Predictions of a model fitted to DFT for possibly hypothetical materials.

ML-r²SCAN+rVV10 with HSE06 band edges predicts that a film of hexagonal MoSe2(0001) on kesterite Cu2ZnSnS4(001), lattice match 2 has a VBO (MoSe2 relative to Cu2ZnSnS4) of -0.27 eV.
an ML model of a dielectric-dependent hybrid + spin-orbit coupling predicts that PbZrO3/KTa0.75Nb0.25O3, (001) orientation, at the in-plane lattice constant of LaInO3 (remark: this method failed a lab check) has a CBO (KTa0.75Nb0.25O3 relative to PbZrO3) of -0.93 eV.
ML-r²SCAN+rVV10 predicts that LiZnMgAlS4 (No. 7) has a heat of formation of -1.38 eV atom⁻¹.
ML-r²SCAN+U predicts that Ge(SeO3)2 (No. 14) (remark: without LO-TO splitting) has an ω_max(Γ) of 851 1/cm.
ML-r2SCAN predicts that Sr3Zr3Cu4W3O20 (No. 2) has a static k value of 28.0.
ML-r²SCAN and r²SCAN+rVV10 gives Sr2SnSe2S2 (No. 139) a high-frequency dielectric constant ε∞ of 6.87.
ML-r²SCAN+rVV10 gives cubic Na2S(110)/cubic La2Hf2O7(110) (remark: this method failed a lab check) a work of separation (WoS) of 0.70 J m-2.
ML-r²SCAN with HSE06 band edges gives interstitial S in MgAl2O4 (Fd-3m) (in the growth that favours it most) (remark: further charges may be stable) a defect formation energy E^f for a mid-gap Fermi level of 6.31 eV.
ML-r2SCAN predicts that a (0001)-oriented surface of CaGa3Si3Ni3Ge3 (No. 166) has a r²SCAN adsorption energy of CO of -0.58 eV.
ML-r2SCAN predicts that amorphous 47.1Ta2O5·52.9ZrO2 (remark: a learned potential made the glass) has a static k value of 20.3.
ML-r2SCAN predicts that Li2CdCu3Ag2F12 (No. 166) has an estimated bandgap of 0.89 eV.
ML-r2SCAN predicts that a V_N⁰ center in Nb5Si2N8 (No. 187) (in the nitrogen-rich limit) has a formation energy E_f of 2.38 eV.